Machine-learning estimates, not calculations

Calculations on delafossite PtCoO2(01-12) with a hexagonal Tm(10-11) overlayer with estimated r2SCAN+rVV10 yield a work of separation of 4.67 J/m².

With estimated r2SCAN+rVV10, we obtain for P63/m Ti3Se4(10-10) on I-42d CuInSe2(110) (remark: this method failed a lab check: work of separation) a work of separation of 1 J/m².

Calculations on C54-structured TiSi2(111) with an AgMg(110) overlayer with estimated r2SCAN+rVV10 (remark: this method has passed no lab check, and failed one on pairs that react) yield a work of separation of 1.61 J/m².

Calculations on cubic ZnS(100) with a tetragonal Zr3Ge(100) overlayer with estimated r2SCAN+rVV10 (remark: this method failed a lab check: work of separation) yield a work of separation of 2.36 J/m².

Calculations on tetragonal BaMoO4(001) with a C49 ZrSi2(010) overlayer with estimated r2SCAN+rVV10 (remark: this method failed a lab check: work of separation) yield a work of separation of 1.55 J/m².

With estimated r2SCAN+rVV10, we obtain for cubic Cu3TaSe4(110) with a cubic GaP(110) overlayer a work of separation of 0.85 J/m².

Calculations on Fd-3m HfW2(111) on Fm-3m Rh(111) with estimated r2SCAN+rVV10 yield a work of separation of 6.16 J/m².

Calculations on I41/amd WB(001) on Fm-3m Pd(100) with estimated r2SCAN+rVV10 yield a work of separation of 4.29 J/m².

Calculations on Ag(001) on TiSi-ended Ti5Si3(0001) (Mn5Si3 structure) with estimated r2SCAN+rVV10 (remark: this method has passed no lab check, and failed one on pairs that react) yield a work of separation of 2.23 J/m².

Calculations on rhombohedral CaCN2(01-12) with a tetragonal ZrH2(101) overlayer with estimated r2SCAN+rVV10 (remark: this method failed a lab check: work of separation) yield a work of separation of 0.96 J/m².

Calculations on Al3Sc(111) on N-ended TaN(0001) (tungsten carbide structure) with estimated r2SCAN+rVV10 (remark: this method has passed no lab check, and failed one on pairs that react) yield a work of separation of 4.92 J/m².

With estimated r2SCAN+rVV10, we obtain for cubic AlAs(110) with a hexagonal Be(0001) overlayer (remark: this method failed a lab check: work of separation) a work of separation of 1.35 J/m².

With estimated r2SCAN+rVV10, we obtain for P63/mmc Tc(10-10) on Pm-3m Ti3InN(100) a work of separation of 4.24 J/m².

Calculations on cubic ScAl3(100) with a bcc Cr(110) overlayer with estimated r2SCAN+rVV10 yield a work of separation of 3.4 J/m².

With estimated r2SCAN+rVV10, we obtain for cubic FeRh(100) with an orthorhombic Fe3C(010) overlayer a work of separation of 4.81 J/m².

Calculations on orthorhombic YF3(101) with a rhombohedral Bi(01-15) overlayer with estimated r2SCAN+rVV10 (remark: this method failed a lab check: work of separation) yield a work of separation of 0.23 J/m².

With estimated r2SCAN+rVV10, we obtain for Ni2Si(101) with a Pb(111) overlayer (remark: this method has passed no lab check, and failed one on pairs that react) a work of separation of 1.8 J/m².

Calculations on tetragonal CuInSe2(110) with a tetragonal CuGaTe2(110) overlayer with estimated r2SCAN+rVV10 yield a work of separation of 1.01 J/m².

Calculations on trigonal Co2AlSi2(01-11) with a Cu3Au-type VIr3(100) overlayer with estimated r2SCAN+rVV10 yield a work of separation of 5.55 J/m².

Calculations on cubic Mo3Ga(110) with a tetragonal NbAs(001) overlayer with estimated r2SCAN+rVV10 yield a work of separation of 4.93 J/m².

Calculations on P6/mmm ScB2(0001) on F-43m ZnTe(111)A with estimated r2SCAN+rVV10 (remark: this method failed a lab check: work of separation) yield a work of separation of 1.83 J/m².

With estimated r2SCAN+rVV10, we obtain for AlF3(10−10) with a Bi(0001) overlayer (remark: this method failed a lab check: a work of adhesion's change between two substrates) a work of separation of 0.17 J/m².

Calculations on AlPO4(10−12) with a Ce(111) overlayer with estimated r2SCAN+rVV10 (remark: this method failed a lab check: a work of adhesion's change between two substrates) yield a work of separation of 1.68 J/m².

With estimated r2SCAN+rVV10, we obtain for cubic YP(100) with a rhombohedral Ni3Se2(10-11) overlayer a work of separation of 1.37 J/m².